amorphous (HfO2)0.742(B2O3)0.258 by ML-r²SCAN+rVV10 (remark: a learned potential made the glass) -> formation energy -3.29 eV atom⁻¹
amorphous C56H44 (density 2.654 g/cm³) by ML-r²SCAN+rVV10 (remark: a learned potential made the glass) -> formation energy 0.27 eV atom⁻¹
Ni67Y27Ti6 glass by ML-DFT (r2SCAN) (remark: a learned potential made the glass) -> formation energy -0.26 eV atom⁻¹
amorphous (ZrO2)0.573(HfO2)0.303(Y2O3)0.124 by ML-r²SCAN+rVV10 (remark: a learned potential made the glass) -> formation energy -3.74 eV atom⁻¹
amorphous (Al2O3)0.37(MgO)0.438(SiO2)0.192 by ML-r²SCAN+rVV10 (remark: a learned potential made the glass) -> formation energy -3.11 eV atom⁻¹
amorphous Ge16Te19Se53S12 by ML-r²SCAN+rVV10 (remark: a learned potential made the glass) -> formation energy -0.05 eV atom⁻¹
amorphous B70Si17Ga13 oxynitride with 21% N by ML-r²SCAN+rVV10 (remark: a learned potential made the glass) -> formation energy -2.14 eV atom⁻¹
amorphous B48Si36H16 (density 2.183 g/cm³) by ML-r²SCAN+rVV10 (remark: a learned potential made the glass) -> formation energy 0.22 eV atom⁻¹
amorphous Hf43Ni32K12N13 oxide by ML-r²SCAN+rVV10 (remark: a learned potential made the glass) -> formation energy -2.86 eV atom⁻¹
amorphous (La2O3)0.389(BaO)0.375(ZrO2)0.236 by ML-r²SCAN+rVV10 (remark: a learned potential made the glass) -> formation energy -3.52 eV atom⁻¹
amorphous Sb4Te12Se84 by ML-r²SCAN+rVV10 (remark: a learned potential made the glass) -> formation energy 0.09 eV atom⁻¹
amorphous (Ga2O3)0.786(SiO2)0.214 by ML-r²SCAN+rVV10 (remark: a learned potential made the glass) -> formation energy -2.13 eV atom⁻¹
amorphous Al21Ge4Te40Se35 by ML-r²SCAN+rVV10 (remark: a learned potential made the glass) -> formation energy -0.35 eV atom⁻¹
amorphous Ge13As55Se32 by ML-r²SCAN+rVV10 (remark: a learned potential made the glass) -> formation energy 0.01 eV atom⁻¹
amorphous (La2O3)0.65(HfO2)0.291(Al2O3)0.06 by ML-r²SCAN+rVV10 (remark: a learned potential made the glass) -> formation energy -3.69 eV atom⁻¹
amorphous Si14As43Te43 by ML-r²SCAN+rVV10 (remark: a learned potential made the glass) -> formation energy 0.08 eV atom⁻¹